1. a-Tm0.8Zr0.2O1.6 on 4H-SiC: ML-r²SCAN with hybrid band edges (remark: a learned potential made the glass; this method failed a lab check; 4f levels left out) conduction band offset (CBO, the insulator relative to the semiconductor) 0.20 eV
2. 83SiO2·6.4Y2O3·10.6SrO glass: ML-DFT (r2SCAN) (remark: a learned potential made the glass) static relative permittivity 6.17